Predictions of a model fitted to DFT for real and hypothetical materials:

ML-r²SCAN+U and HSE06 run on Al3LaTe6 [Pc] finished: elastic constant C13 = 17 GPa
ML-r²SCAN run on Sr2CdTi2O6Cl2 [Cm] finished: elastic constant C13 = 49 GPa
ML-r²SCAN run on SrZrFe₇As₁₇ [C2/m] finished: elastic constant C13 = 49 GPa
ML-r²SCAN+rVV10 run on Ba₂Zn₂YSe₅ [C2/m] finished: elastic constant C13 = 31 GPa
ML-r²SCAN+rVV10 run on Si₂TiS₆ [C2/m] finished: elastic constant C13 = 13 GPa
ML-r²SCAN run on Co₂Sb₃Te [Pm] finished: elastic constant C13 = 51 GPa
ML-r²SCAN run on LaSn₂RhAu [P-3m1] finished: elastic constant C13 = 83 GPa
ML-r²SCAN run on Ra₃YHf₂O₉ [P-3m1] finished: elastic constant C13 = 90 GPa
ML-r²SCAN run on SrZnSn(PO4)2 [P-1] finished: elastic constant C13 = 25 GPa
ML-r²SCAN run on YMgAuP₂ [P3m1] finished: elastic constant C13 = 48 GPa
ML-r²SCAN run on Lu₃Fe₁₉Ni₃B₅ [P6/mmm] finished: elastic constant C13 = 102 GPa
ML-r²SCAN run on IrNi [R-3m] finished: elastic constant C13 = 149 GPa